crystal & functional & interface energy [J/m²] \\
\hline
TaPt2 contact to diamond(110) & ML-DFT (r2SCAN) & 4.5 \\
Au3Cu contact to BeTe(001) & ML-DFT (r2SCAN) & 0.7 \\
Li contact to AlN(0001) & ML-DFT (r2SCAN) & 1.3 \\
NbZn3 contact to 4H-SiC(000-1) & ML-DFT (r2SCAN) & 1.7 \\
CaAu5 contact to Si(110) & ML-DFT (r2SCAN) & 0.4 \\
NbS contact to 4H-SiC(000-1) & ML-DFT (r2SCAN) & 1.5 \\
Gd3Si5 on BeTe(110) & ML-DFT (r2SCAN) & -0.2 \\
ScIr contact to Si(110), with segregated Ga & ML-DFT (r2SCAN) & 0.5 \\
La2Ni3 on AlGaN2(000-1) & ML-DFT (r2SCAN) & 0.2 \\
Ni2In3 contact to BeTe(001) & ML-DFT (r2SCAN) & 0.8 \\
OsO2 contact to 6H-SiC(0001) & ML-DFT (r2SCAN) & -3.2 \\
ScPd3 contact to GaN(0001) & ML-DFT (r2SCAN) & 1.1 \\
CuS contact to GaN(10-10) & ML-DFT (r2SCAN) & 1.5 \\
IrGa contact to O-terminated diamond(110) & ML-DFT (r2SCAN) & 0.6 \\
YGa on GaN(0001) & ML-DFT (r2SCAN) & 0.7 \\
Au3Cu on CdSe(000-1) & ML-DFT (r2SCAN) & 0.6 \\